These calculated values have been blurred a little, so none is exact

Calculations on Pd hopping between interstitial positions in monoclinic HfO2 (space group P2_1/c) (net charge 0) with approximate DFT-r2SCAN yield a 2D migration barrier in the (1 0 0) plane of 2.57 eV.
With approximate DFT-r2SCAN, we obtain for vacancy-mediated Si diffusion on the Y sublattice in bixbyite O3Y2 (space group Ia-3) (doubly negative) an E_m (3D) of 2.47 eV.
With approximate DFT-r2SCAN, we obtain for C migration by the interstitial mechanism in GaP (space group F-43m) (zinc-blende, charge 0) an E_m (3D) of 0.72 eV.
With approximate DFT-r2SCAN, we obtain for Ta hopping between interstitial positions in ordered crystalline GaInO4Zn (space group P2/m) (net charge +5) (remark: The r2SCAN search in the smaller supercell gave a path whose top lies 0.4 eV above this path's highest saddle in that same cell; In r2SCAN a form with the displaced host atom further from the guest, or the host further rearranged, lies up to 1.2 eV below the lowest compact form) a migration energy along [0 1 0] of 1.8 eV.
With approximate DFT-HSE06, we obtain for Mn hopping between interstitial positions in rutile GeO2 (space group P4_2/mnm) (singly positive, unpaired electrons: 4) (remark: At the lowest form or the saddle a carrier is only weakly bound, and spreads over much of the supercell) a migration energy along [0 0 1] of 0.76 eV.
Calculations on C hopping between interstitial positions in Cu with approximate DFT-r2SCAN yield an E_m (3D) of 1.3 eV.
Calculations on Br migration by the interstitial mechanism in ZrSiO4 (space group I41/amd) (zircon-type, charge -1) with approximate DFT-HSE06 (remark: In r2SCAN a form with the displaced host atom further from the guest, or the host further rearranged, lies up to 1.1 eV below the lowest compact form) yield a migration energy along [0 0 1] of 0.6 eV.
Calculations on Br hopping between interstitial positions in TeZn (singly positive) with approximate DFT-r2SCAN (remark: The final single points moved r2SCAN's barrier by -0.15 eV, so it depends on the k-points, or on which electronic state a run finds) yield an E_m (3D) of 0.27 eV.